Output of a DFT surrogate for real and hypothetical materials

We ran ML-DD-r²SCANH with spin-orbit coupling on Ba3Be3Cu6BiPSe15 (I-4) and found that its estimated bandgap energy is 1.11 eV. We ran ML-HSE06 hybrid DFT on K2AlI6O18 (R-3) and found that its estimated bandgap energy is 0.00 eV. When the strontium manganese hafnium nitride SrMn3HfN5 (Cmcm) is calculated with ML-HSE06 hybrid DFT, the estimated bandgap energy is 0.20 eV. We ran ML-HSE06 hybrid DFT on Rb3MnCd3Au2S6 (P-1) and found that its estimated bandgap energy is 1.42 eV. When W2Fe2TlO10H3 (C2/m) is calculated with ML-HSE06 hybrid DFT, the estimated bandgap energy is 3.30 eV. We ran ML-HSE06 hybrid DFT on the silver magnesium tin selenide AgMgSnSe4 (Imma) and found that its estimated bandgap energy is 0.00 eV. We ran ML-HSE06 hybrid DFT on CaZnV2O6 (P-1) and found that its estimated bandgap energy is 2.63 eV. When the calcium scandium silver selenide Ca2ScAgSe4 (P2/m) is calculated with ML-HSE06 hybrid DFT, the estimated bandgap energy is 1.46 eV. When K2NaCuAsSi3 (P3) is calculated with ML-HSE06 hybrid DFT, the estimated bandgap energy is 0.79 eV. We ran ML-HSE06 hybrid DFT on the platinum gallium oxide Pt6GaO8 (Fm-3m) and found that its estimated bandgap energy is 0.00 eV. When the praseodymium neodymium niobium oxide PrNdNb2O8 (C2/c) is calculated with ML-GW (G0W0 from r²SCAN) (remark: 4f levels left out), the estimated bandgap energy is 5.87 eV. When Sn2ZnMg5CsSb3P4 (I-42m) is calculated with ML-HSE06 hybrid DFT, the estimated bandgap energy is 1.08 eV.